Machine-learning estimates for known or invented materials

At the ML-r²SCAN level, La7NiThTa7O32 (space group P1) (remark: without LO-TO splitting) shows a top zone-centre optical mode of 849 cm^-1.
At the ML-r²SCAN level, BeCu₂GeSe₄ (space group #31) (remark: without LO-TO splitting) shows a top zone-centre optical mode of 478 cm^-1.
At the ML-r²SCAN level, AlNi₂La₂ (space group #43) (remark: without LO-TO splitting) shows a top zone-centre optical mode of 261 cm^-1.
At the ML-r²SCAN level, Zn₄C₄S₃ (space group #38) (remark: without LO-TO splitting) shows a top zone-centre optical mode of 1599 cm^-1.
At the ML-HSEsol level, ZnGeAsN (space group #24) (remark: without LO-TO splitting) shows a top zone-centre optical mode of 624 cm^-1.
At the ML-HSEsol level, OsSi₇O₁₆ (space group #1) (remark: without LO-TO splitting) shows a top zone-centre optical mode of 1243 cm^-1.
According to ML-r²SCAN, Li11AgAl4F24 (space group R3) (remark: without LO-TO splitting) has a top zone-centre optical mode of 668 cm^-1.
According to ML-HSEsol, BeZnTe₂ (space group #122) (remark: without LO-TO splitting) has a top zone-centre optical mode of 479 cm^-1.
According to ML-r²SCAN, ReKCs₄O₆ (space group #12) (remark: without LO-TO splitting) has a top zone-centre optical mode of 736 cm^-1.
According to ML-r2SCAN+U, Fe₆MnMg₂Cl₁₈ (space group #47) (remark: without LO-TO splitting) has a top zone-centre optical mode of 328 cm^-1.
According to ML-r²SCAN, ZnCAsP (space group #24) (remark: without LO-TO splitting) has a top zone-centre optical mode of 1014 cm^-1.
According to ML-r²SCAN, La3CrS6 (space group Pnnm) (remark: without LO-TO splitting) has a top zone-centre optical mode of 375 cm^-1.
At the ML-r2SCAN+U level, barium orthostannate (space group #139) (remark: without LO-TO splitting) shows a top zone-centre optical mode of 596 cm^-1.
At the ML-PBE0 level, GdO₃ (space group #41) (remark: without LO-TO splitting) shows a top zone-centre optical mode of 1046 cm^-1.
At the ML-r²SCAN level, BiY₅Te₄Se₄ (space group #148) (remark: without LO-TO splitting) shows a top zone-centre optical mode of 210 cm^-1.
According to ML-r²SCAN, W₄Nb₂Mg₂Ca₂O₂₁ (space group #8) (remark: without LO-TO splitting) has a top zone-centre optical mode of 962 cm^-1.